Learned estimates of DFT results for materials that may not exist (not first-principles results).

Within ML-HSE06, Ga2UCl6 (P21/c, monoclinic) is found to have a predicted E_g^dir of 3.02 eV.
La2Zn2Cr2In3Ag4Pt2 (F-43m, cubic) was studied in ML-r2SCAN, where its Fermi velocity v_F (rms) equals 4.69 ×10⁵ m/s.
Within ML-r²SCAN+U, Cr4In2FeRuO12 (C2, monoclinic) is found to have a predicted E_g^dir of 0.64 eV.
Sc2B3C (Pmma, orthorhombic) was studied in ML-r2SCAN, where its cohesive energy per atom equals 6.54 eV/atom.
Zr16TaNi3Ru (P4mm, tetragonal) was studied in ML-r2SCAN, where its intensity reflection coefficient at 650 nm equals 62.4 %.
Within ML-r²SCAN+rVV10, trigonal SiO2(10-10) deposited on tetragonal BaZrN2(001) is found to have an interface dipole (ID) of 4.36 eV.
Within ML-r²SCAN+rVV10 with HSE06 band edges, a rhombohedral ScCl3(0001)/orthorhombic CaSO4(001) stack is found to have a ΔE_c (film relative to the substrate) of -3.56 eV.
ScAg3 (Pm-3n, cubic) was studied in ML-r2SCAN, where its cohesive energy per atom equals 3.40 eV/atom.
YLuO3 (Pnma, orthorhombic) was studied in ML-r2SCAN, where its ⟨ω_ph⟩ equals 305 cm-1.
Mn2MoTe4 (I-42m, tetragonal) was studied in ML-HSE06, where its predicted smallest direct gap including spin–orbit coupling (SOC) equals 1.23 eV.
Al2Ga6Te9S3 (C2/c) was studied in ML-HSE06, where its predicted smallest direct gap including spin–orbit coupling (SOC) equals 1.73 eV.
Cs2Ba3S8O5 (P-1, triclinic) was studied in ML-r2SCAN, where its mean LO phonon frequency ω_LO equals 22.2 meV.